1. Zn3BeTe4 (I-42m, #121), zinc interstitial (Zn_i): ML-HSE06 (remark: further charges may be stable) (1+/0) level relative to the valence band maximum 1.40 eV
2. Ga2SbAs (Pmn21), As vacancy: ML-HSE06 (remark: further charges may be stable) (1+/0) level relative to the valence band maximum 0.28 eV
3. AgAlS2 (P-4m2, #115), manganese incorporated on the aluminum sublattice (Mn_Al): ML-HSE06 (remark: further charges may be stable) (1+/0) level relative to the valence band maximum 0.01 eV
4. ZnGeO3 (R-3, #148), hydrogen interstitial defect (H_i): ML-DD-RSH-CAM (remark: further charges may be stable) (1+/0) level relative to the valence band maximum 5.81 eV
5. Al2BN3 (Cmc21, #36), nitrogen-on-boron antisite defect (N_B): ML-r2SCAN with HSE06 band edges (remark: further charges may be stable) (1+/0) level relative to the valence band maximum 2.22 eV
6. La3AlO6 (Cmc21, #36), titanium incorporated on the aluminum sublattice (Ti_Al): ML-HSE06 (remark: further charges may be stable) (1+/0) level relative to the valence band maximum 4.32 eV
7. KUSbO6 (Ima2, #46), chlorine incorporated on the oxygen sublattice (Cl_O): ML-HSE06 (remark: further charges may be stable) (1+/0) level relative to the valence band maximum 2.37 eV
8. Hg2GeO4 (Fddd, #70), fluorine incorporated on the oxygen sublattice (F_O): ML-HSE06 (remark: further charges may be stable) (1+/0) level relative to the valence band maximum 2.31 eV
9. La2SnS5 (Pbam, #55), nitrogen incorporated on the sulfur sublattice (N_S): ML-HSE06 (remark: further charges may be stable) (1+/0) level relative to the valence band maximum 0.42 eV
10. CaGaCl5 (C2/c, #15), chlorine interstitial (Cl_i): ML-r2SCAN with HSE06 band edges (remark: further charges may be stable) (1+/0) level relative to the valence band maximum 1.75 eV
11. Ga3AlAs4 (P-43m), Ga vacancy: ML-HSE06 (remark: further charges may be stable) (1+/0) level relative to the valence band maximum 0.39 eV
12. K3NbSe4 (Pnma, #62), copper incorporated on the niobium sublattice (Cu_Nb): ML-r2SCAN+rVV10 with HSE06 band edges (remark: further charges may be stable) (1+/0) level relative to the valence band maximum 0.51 eV
13. MgAlON (Pmc21, #26), oxygen-site vacancy (V_O): ML-DD-RSH-CAM (remark: further charges may be stable) (1+/0) level relative to the valence band maximum 2.70 eV
14. KMgF3 (Pm-3m, #221), nickel incorporated on the magnesium sublattice (Ni_Mg): ML-HSE06 (remark: further charges may be stable) (1+/0) level relative to the valence band maximum 1.82 eV
15. Y3InS6 (R-3, #148), yttrium interstitial (Y_i): ML-r2SCAN with HSE06 band edges (remark: further charges may be stable) (1+/0) level relative to the valence band maximum 2.81 eV
16. Mg2Ti3O8 (P63mc, #186), hydrogen interstitial defect (H_i): ML-r2SCAN with HSE06 band edges (remark: further charges may be stable) (1+/0) level relative to the valence band maximum 3.74 eV
17. NaPrTe2 (Fd-3m), Mg on Na's site: ML-r2SCAN+rVV10 with HSE06 band edges (remark: further charges may be stable; 4f levels left out) (1+/0) level relative to the valence band maximum 1.58 eV
18. SnSi2P4 (I-42m, #121), tin interstitial (Sn_i): ML-HSE06 (remark: further charges may be stable) (1+/0) level relative to the valence band maximum 0.84 eV
19. La2CrO6 (I41/acd, #142), oxygen interstitial (O_i): ML-r2SCAN with HSE06 band edges (remark: further charges may be stable) (1+/0) level relative to the valence band maximum 0.98 eV
20. Y2WO6 (P212121), Cl on O's site: ML-r2SCAN with HSE06 band edges (remark: further charges may be stable) (1+/0) level relative to the valence band maximum 3.96 eV
21. SrIn2O4 (Pnma, #62), fluorine incorporated on the oxygen sublattice (F_O): ML-HSE06 (remark: further charges may be stable) (1+/0) level relative to the valence band maximum 3.49 eV
22. Ba3S4I2 (C2/c, #15), oxygen incorporated on the iodine sublattice (O_I): ML-r2SCAN+rVV10 with HSE06 band edges (remark: further charges may be stable) (1+/0) level relative to the valence band maximum 0.55 eV
23. YTaO4 (P2/c, #13), hydrogen incorporated on the oxygen sublattice (H_O): ML-r2SCAN with HSE06 band edges (remark: further charges may be stable) (1+/0) level relative to the valence band maximum 4.48 eV
24. AgGaSe2 (I-42d, #122), calcium incorporated on the silver sublattice (Ca_Ag): ML-HSE06 (remark: further charges may be stable) (1+/0) level relative to the valence band maximum 1.41 eV